Estimates for ideal, clean interfaces

| compound | functional | remark | W_sep [J/m^2] |
|---|---|---|---|
| P63/mmc PdTe(10-11) on top of Pnma PbCl2(001) | ML-estimated r2SCAN+rVV10 | this method failed a lab check: work of separation | 0.39 |
| P4/mmm FePd(101) on top of R-3m CuInO2(11-20) | ML-estimated r2SCAN+rVV10 | this method failed a lab check: work of separation | 1.68 |
| P63/mmc Ho(10-11) on top of I4/mmm ZrH2(112) | ML-estimated r2SCAN+rVV10 | - | 2.39 |
| Pm-3m BaMoO3(110) on top of Pnnm Bi2O2S(110) | ML-estimated r2SCAN+rVV10 | this method failed a lab check: work of separation | 0.59 |
| orthorhombic perovskite-structured YAlO3(010)–Hf(0001) interface | ML-estimated r2SCAN+rVV10 | this method failed a lab check: a work of adhesion's change between two substrates | 3.17 |
| Fd-3m HfW2(111) on Fm-3m ScB12(111) | ML-estimated r2SCAN+rVV10 | - | 8.27 |
| P63/mmc InGaO3(0001) on top of Pm-3m CsAu(110) | ML-estimated r2SCAN+rVV10 | - | 0.73 |
| Pm-3m YB6(110) on P2/c ZnWO4(110) | ML-estimated r2SCAN+rVV10 | this method failed a lab check: work of separation | 1.93 |
| P-3m1 NiTe2(0001) on top of Ccce AuSn4(110) | ML-estimated r2SCAN+rVV10 | - | 0.6 |
| P21212 Pd7Se4(110) on top of P6/mmm TaB2(0001) | ML-estimated r2SCAN+rVV10 | - | 3.88 |
| MgB-terminated aluminium diboride-structured MgB2(10−14)–La(111) interface | ML-estimated r2SCAN+rVV10 | this method has passed no lab check, and failed one on pairs that react | 2.68 |
| Sb(0001) on PdSi(011) (MnP structure) | ML-estimated r2SCAN+rVV10 | this method has passed no lab check, and failed one on pairs that react | 0.92 |